Compound	Space group	System	Method	VBM depth below vacuum [eV]
InSeI (indium selenoiodide)	I4_1/a, #88	(100)-oriented surface	ML-r²SCAN	6.58
LiCo2P3O10	P2_1/m, #11	(10-1)-oriented surface	ML-r²SCAN	6.07
CaRuGeO5	P-1	(110) surface	ML-r²SCAN	5.30
Ra2Cu(PO4)2	C2/m, #12	(001)-oriented surface	ML-r²SCAN	5.38
Mg6BCl3F12	R-3m	(0001) surface	ML-r²SCAN	8.32
Mn5Al2Ga3Si5O25	P1, #1	(11-1)-oriented surface	ML-r²SCAN	6.58
Lu2HfMnV4O15	P-1, #2	(001)-oriented surface	ML-r2SCAN+U+rVV10	5.48
Co2MnFeS4	I-4, #82	(121)-oriented surface	ML-r²SCAN	5.41